README: all listed values are machine-learned estimates of what the stated method would give and should not be cited as calculations or measurements. Some random noise has been added.

With exchange and correlation described by surrogate HSE06, the pair binding energy (energy of the isolated neutral defects minus that of the neutral pair) for a complex of an extra Fe atom between lattice sites and the F-on-O substitution at nearest-neighbour separation in rutile SnO2 is 0.2 eV.
The entry for one Mn atom in place of a host Si atom and a single Ru atom replacing Si side by side in zircon, ZrSiO4 records the surrogate HSE06 complex binding energy (sum of the two neutral formation energies minus that of the neutral pair) as 0.8 eV.
Q: What is the surrogate HSE06 sequential binding energy (energy with which the preformed neutral cluster holds one further neutral interstitial) for interstitial W held at a vacancy whose nearest neighbours include four P in Si (Fd-3m)? A: 1.7 eV.
Based on surrogate HSE06, the pair dissociation energy (energy needed to split the neutral pair into isolated neutral defects) for a complex of one W atom in an interstitial position and the C_Si substitutional defect at nearest-neighbour separation in SiGe is estimated at 0.2 eV.
As for the H_i defect in the interfacial region of GdSi2/Ge(111) (remark: an idealized interface), the segregation energy (final minus initial energy as the dopant leaves the semiconductor interior for the best interface site) with surrogate r2SCAN comes out at -1.71 eV.
The surrogate r2SCAN interfacial segregation energy (energy at the preferred interface site, taking the semiconductor interior as zero) for a single Zn atom replacing Si at the interface that SiGe(110) forms with CoSi (remark: an idealized interface) is -0.56 eV.
The surrogate r2SCAN prediction for the interfacial work of separation of the TiAl(101)/TiSi-ended Mn5Si3-type Ti5Si3(0001) junction incorporating B at 0.43 monolayer coverage (remark: not checked against measurements) is 3.7 J/m².
[surrogate r2SCAN] The interfacial segregation energy for a single Mg atom replacing Si at the interface of CrGe (FeSi type) on Si(111) (remark: an idealized interface) is -3.40 eV.
The surrogate r2SCAN functional places the relaxed work of separation (cost per unit area of detaching the film, with the impurity on the more favourable face) for Mg(0001) on Ti2N(111) (anti-rutile structure) with 11.7 atoms of H per square nanometre where the two meet (remark: not checked against measurements) at about 1.1 J/m².
With exchange and correlation described by surrogate HSE06, the complex binding energy (sum of the two neutral formation energies minus that of the neutral pair) for a pair of adjacent defects in zinc-blende GaSb comprising one Zn atom in an interstitial position and Mn substituting for Ga is 1.26 eV.
Result for Na(110) on Ti-ended Ti5Si3(10-11) (Mn5Si3 structure) with C at a dose of 1.1e15 cm^-2 trapped beneath the film (remark: this method has passed no lab check, and failed one on pairs that react), surrogate r2SCAN+rVV10 level, relaxed work of separation (impurity left on the energetically preferred surface): about 1.2 J/m².
The binding energy (neutral pair relative to its separate neutral parts, positive if bound) that surrogate HSE06 assigns to Pt on the Si sublattice and Ru at an interstitial site in adjacent positions in the silicon lattice is 1.6 eV.
The surrogate r2SCAN+rVV10 functional places the impurity-modified work of separation for an interface holding an amount of N equivalent to 0.57 ML between Tl(0001) and rock salt-type TiC(001) (remark: this method has passed no lab check, and failed one on pairs that react) at 1.1 J/m2.
If you need the work of adhesion (energy per area to part the interface into relaxed surfaces, leaving the impurity where the energy is lower) for Ga(010) bonded to WSi2(001) (molybdenum disilicide structure) with a sheet density of 4.3e14 F atoms per cm² in between (remark: this method has passed no lab check, and failed one on pairs that react), surrogate r2SCAN+rVV10 gives 1.2 J/m2.
The surrogate HSE06 prediction for the pair binding strength (energy by which the neutral pair lies below its separate neutral constituents) of the Na interstitial as a nearest neighbour of a single B atom replacing Al in AlN (P63mc) is 1.8 eV.
Note on the first-neighbour pair formed by the B interstitial and substitutional Re in germanium: binding energy (drop in energy from two distant neutral defects to one neutral pair) with surrogate HSE06 is 2.31 eV.
Note that the surrogate r2SCAN+rVV10 relaxed work of separation (cost per unit area of detaching the film, with the impurity on the more favourable face) for Au(111) on VSi2(0001) (C40 structure) with Zr at 1 monolayer coverage where the two meet (remark: this method has passed no lab check, and failed one on pairs that react) is about 3.71 J/m².
In surrogate HSE06, the complex binding energy (sum of the two neutral formation energies minus that of the neutral pair) associated with SiC (F-43m) containing one Zr atom in place of a host Si atom and H at a site normally held by C as nearest neighbours is about 1.9 eV.
